| Compound | Theory | Remark | Young's modulus [GPa] |
|---|---|---|---|
| amorphous As44Ge11Si8Te37 | ML-r2SCAN+rVV10 | a learned potential made the glass | 23.4 |
| amorphous Mg-doped SnO2 (9 cation % Mg) | ML-r2SCAN+rVV10 | a learned potential made the glass | 129 |
| amorphous Ge18S55Te27 | ML-r2SCAN+rVV10 | a learned potential made the glass | 15.5 |
| amorphous In-Ge-Sn-Zn-O (cation ratio In:Ge:Sn:Zn = 43:24:24:9) | ML-r2SCAN+rVV10 | a learned potential made the glass | 103 |
| amorphous Zr-Hf-Al-O (cation ratio Zr:Hf:Al = 61:25:14) | ML-r2SCAN+rVV10 | a learned potential made the glass | 144 |
| amorphous aluminum-carbon-hydrogen (72 at.% Al, 3 at.% C and 25 at.% H, mass density 2.631 g cm⁻³) | ML-r2SCAN+rVV10 | a learned potential made the glass | 136 |
| cobalt-tantalum-aluminum-silicon glass (66 at.% Co, 15 at.% Ta, 3 at.% Al and 16 at.% Si) | ML-r²SCAN | a learned potential made the glass; the modulus is about 15% above a fully relaxed glass's | 180 |
| amorphous bismuth-silicon-arsenic-tellurium (11 at.% Bi, 9 at.% Si, 58 at.% As and 22 at.% Te) | ML-r2SCAN+rVV10 | a learned potential made the glass | 26.4 |
| amorphous bismuth-tellurium-selenium (18 at.% Bi, 57 at.% Te and 25 at.% Se) | ML-r2SCAN+rVV10 | a learned potential made the glass | 20.0 |
| amorphous B0.786C0.083N0.131:H (16 at.% H, mass density 1.759 g cm⁻³) | ML-r2SCAN+rVV10 | a learned potential made the glass | 150 |
| tungsten-cobalt-gallium glass (47 at.% W, 31 at.% Co and 22 at.% Ga) | ML-r²SCAN | a learned potential made the glass; the modulus is about 15% above a fully relaxed glass's | 176 |
| amorphous B0.115C0.885:H (22 at.% H, mass density 2.151 g cm⁻³) | ML-r2SCAN+rVV10 | a learned potential made the glass | 233 |
| amorphous IGZO (Zn:Ga:In = 53:38:9) | ML-r2SCAN+rVV10 | a learned potential made the glass | 98 |
| amorphous IGTO (In:Ga:Sn = 46:38:16) | ML-r2SCAN+rVV10 | a learned potential made the glass | 115 |
| amorphous Ti-Hf-Sr-O (cation ratio Ti:Hf:Sr = 65:27:8) | ML-r2SCAN+rVV10 | a learned potential made the glass | 121 |
| cobalt-hafnium-boron glass (69 at.% Co, 10 at.% Hf and 21 at.% B) | ML-r²SCAN | a learned potential made the glass; the modulus is about 15% above a fully relaxed glass's | 177 |